Estimates only: a machine-learned model predicted what each named method would give, and no value below is a calculation or measurement. Some random noise has been added.

Our ML-predicted HSE06 estimate of the binding energy (drop in energy from two distant neutral defects to one neutral pair) for beryllium on the Mo sublattice adjacent to a single phosphorus atom replacing Se in 1L-MoSe2 is 1.07 eV.
For a complex of Sc at an interstitial site and vanadium at an interstitial site in C (carbon) (No. 227), the binding energy (positive if they attract) (between neutral defects) expected from ML-predicted HSE06 is 5.6 eV.
What does ML-predicted HSE06 give for the binding energy (positive if they attract) (between neutral defects) of an iron substitutional on cerium complexed with an iron substitutional on cerium in ceria (CeO2)? 1.1 eV.
ML-predicted HSE06 puts the binding energy (positive if they attract) (between neutral defects) for an interstitial Nb atom neighboring O-site Si (Nbᵢ–Si_O) in C-type O₃Sc₂ at 3.85 eV.
